Estimated by a model fitted to DFT

I4/mmm In(110) on R-3m NaHoS2(10-11) by ML-r2SCAN+rVV10 (remark: this method failed a lab check: work of separation) -> work of separation per unit area 0.64 J m⁻²
P21/c As2Se3(010)/P-3m1 SrMg2Bi2(0001) by ML-r2SCAN+rVV10 -> work of separation per unit area 0.49 J m⁻²
Cmcm LaRh(001)/P-6m2 NbN(10-12) by ML-r2SCAN+rVV10 -> work of separation per unit area 3.75 J m⁻²
Pm-3n V3Si(100)/Fm-3m Ni(100) by ML-r2SCAN+rVV10 -> work of separation per unit area 5.34 J m⁻²
rock salt-structured MgO(001) covered by Sc(0001) by ML-r2SCAN+rVV10 (remark: this method failed a lab check: a work of adhesion's change between two substrates) -> interface separation energy 1.13 J m⁻²
I41md TaAs(001)/P4/mbm Nb3B2(110) by ML-r2SCAN+rVV10 -> work of separation per unit area 5.48 J m⁻²
P63/mcm Hf5Ge3(10-10) on Fd-3m HfMo2(100) by ML-r2SCAN+rVV10 -> work of separation per unit area 4.25 J m⁻²
F-43m GaSb(110)/P21/c SrBiO3(10-1) by ML-r2SCAN+rVV10 -> work of separation per unit area 1.81 J m⁻²